# Estimates from a network trained on simulations (not calculations)

monoclinic Br1 H2 O2 Y1 (P21/m, no. 11); ML-r2SCAN+rVV10; CBM effective mass 1.1 m0
tetragonal Cu1 Mn5 O16 P4 (P4/mcc, no. 124); ML-r2SCAN+U; CBM effective mass 3 m0
monoclinic C12H10B2N2O2 (P21/c, no. 14); ML-r2SCAN+rVV10; CBM effective mass 4 m0
orthorhombic Cu1 Ni3 O4 (Cmmm, no. 65); ML-DFT (r2SCAN); CBM effective mass 2.2 m0
orthorhombic Al2 O9 Sn1 Ta2 (Pbca, no. 61); ML-DFT (r2SCAN); CBM effective mass 3 m0
monoclinic Cd1 F6 Rh1 (C2, no. 5); ML-DFT (r2SCAN); CBM effective mass 21 m0
BaSrGaF7 (P-6m2); ML-DFT (r2SCAN); CBM effective mass 0.6 m0
triclinic Ag8 Cr7 F48 Ga1 Mn8 (P1, no. 1); ML-r2SCAN+U; CBM effective mass 2.5 m0